Output of a DFT surrogate (not calculations):

When Sm₃OsO₇ (Cmcm, #63) is calculated with ML-r2SCAN, quasi-harmonic to first order, the direction-averaged linear expansion coefficient αL(300 K) computed with the r2SCAN functional is 6.1 ppm/K.
When IrS₂ (Pnma, #62) is calculated with ML-HSE06, the high-frequency dielectric constant is 13.0.
We ran ML-rev-vdW-DF2 on CuGa₂Te₄ (R3, #146) and found that its predicted bandgap is 0.00 eV.
We ran ML-r2SCAN on an ErAu₂/Ge(111) stack and found that its interfacial energy σ is 0.51 J m-2.
We ran ML-r2SCAN on the amorphous SiO₂/HfO₂ interface modified by an oxide layer of 75 at.% La and 25 at.% Lu on a cation basis (remark: a learned potential made the glass; this method failed a lab check; the HfO2 is largely crystalline) and found that its change in threshold voltage is -0.544 V.
We ran ML-r2SCAN on the (121) surface of AuScZnSe4 (Imma) and found that its surface energy is 0.40 J m-2.
When the (102) surface of RuCo2Be (P4/mmm) is calculated with ML-r2SCAN, the surface energy is 2.40 J m-2.
We ran ML-r2SCAN on the (100) surface of bcc Hf and found that its surface energy is 1.63 J m-2.